Ba2MgO2Cl2 in I4/mmm, tetragonal, at 300 K by ML-r2SCAN -> heat-capacity-weighted anharmonic phonon linewidth as a percentage of frequency 3.59
C8H9N3O3 in P21, monoclinic, at 300 K by ML-r²SCAN+rVV10 -> heat-capacity-weighted anharmonic phonon linewidth as a percentage of frequency 4.45